Estimates, from a fitted model

# ML-estimated Debye temperature θ_D [kelvins]; ML-estimated highest optical phonon frequency [cm-1]; ML-estimated bulk modulus [gigapascals]; ML-estimated volume per atom [Å³]
Nd4MnPd: 166, 160, 45.5, 28
Li2Sr: 197, 274, 12.1, 33
Bi3TaDy6Se6O10: 255, 584, 89, 18.0
Ni0.65Pd0.35: 370, 268, 182, 12.4
ZrOs2Si2: 355, 499, 223, 15.2
Sn2AgFe2Sc: 296, 263, 94, 18.0
CrTi18Yb3LaGe21: 420, 356, 122, 17.0
TbSi3Ir: 372, 435, 139, 16.9
Lu0.3Yb0.7: 124, 131, 20.9, 38
PbNbO2: 243, 601, 114, 15.7
Li3LaP2: 450, 398, 54, 17.9
Ag2NbSn: 190, 187, 116, 18.1
SrZn0.9Mn0.1AsF: 293, 310, 60, 19.3
Ca0.4Sr0.6Pd3P: 226, 336, 111, 17.3
Pb1.7Ga0.3Pd [I4/mcm]: 160, 174, 77, 22
Lu2Mn3Si5: 454, 451, 137, 14.9
Nd2O0.3Bi0.7: 183, 246, 63, 28
VGdAs: 293, 267, 81, 20
Sr2Mn3P5Rh3O14: 384, 1038, 86, 13.2
LuGa5Mg: 286, 263, 68, 18.7
Pb5Ni2: 152, 162, 60, 23
Ba8S15: 204, 458, 41.8, 29
Y0.03Er0.97: 190, 134, 44.4, 31
CaAs2Rh2: 290, 268, 103, 17.6